Read every value below as a machine-learned estimate of what the stated method would give, not as a calculation or measurement. Some random noise has been added.

For the neutral-pair binding energy of the In vacancy directly beside a single Li interstitial in In0.5Ga0.5As, with In and Ga in alternate (001) planes (the real alloy is mostly random), surrogate HSE06 yields about 2.4 eV.
Entry for a pair of adjacent defects in Si (Fd-3m) comprising interstitial Pd and Cd substituting for Si: surrogate HSE06 defect binding energy (pair and separate parts all uncharged, positive means bound) = about 1.92 eV.
We consider fluorite-type NiSi2(110) covered first with a sheet density of 1.2e15 Cl atoms per cm² and then with Bi(0001) (remark: this method has passed no lab check, and failed one on pairs that react), for which the surrogate r2SCAN+rVV10 interfacial work of separation (both surfaces relaxed, impurity retained by the one that binds it more strongly) is about 0.57 J/m2.
With the surrogate HSE06 functional, the interstitial detachment energy (cost of moving the added interstitial far from the cluster, all species neutral) for the Ta_i defect attached to a complex of one vacancy and four Ge on adjoining lattice sites in silicon works out to about 2.8 eV.
As for the 1NN complex of Zn occupying one Al site with Zn at an interstitial site in wurtzite AlN, the complex binding energy (sum of the two neutral formation energies minus that of the neutral pair) with surrogate HSE06 comes out at about 5.2 eV.
For a system consisting of NiAl(110) bonded to N-ended ε-Fe2N-type Ta2N(-12-11) with N impurities at 8.8e14 cm⁻² in between (remark: not checked against measurements), the surrogate r2SCAN relaxed adhesion energy (work per area to split the interface, minimized over which surface keeps the impurity) is 2.3 J/m2.
Estimated binding energy (energy released when two neutral defects form a neutral pair) for a defect pair in Ge (Fd-3m) with an interstitial Fe atom next to Ag at a site normally held by Ge (surrogate HSE06): 1.7 eV.
Checked the surrogate HSE06 neutral-pair binding energy (positive when the pair is more stable than its separate neutral parts) for Bi at a site normally held by Sn directly beside one H atom in place of a host O atom in SnO and got 0.2 eV.
In this work, the pair binding energy (energy of the isolated neutral defects minus that of the neutral pair) for a complex of a single Li atom replacing Ga and the Cr interstitial at nearest-neighbour separation in zinc-blende GaAs at the surrogate HSE06 level is 2.0 eV.
Checked the surrogate r2SCAN relaxed work of separation for the interface between AgMg(110) and In2O3(110) (bixbyite structure) containing a sheet density of 7.6e14 S atoms per cm² (remark: not checked against measurements) and got 1.7 J/m².
Surrogate HSE06 binding energy for Al at an interstitial site immediately neighbouring the Bi_O substitutional defect in HfZrO4 (Pc) (remark: all defects neutral): about 1.9 eV.
Within surrogate HSE06, the binding energy (neutral pair relative to its separate neutral parts, positive if bound) for a single Pd interstitial and substitutional Cu on the W site in adjacent positions in the bulk 2H-WS2 lattice comes to 1.5 eV.
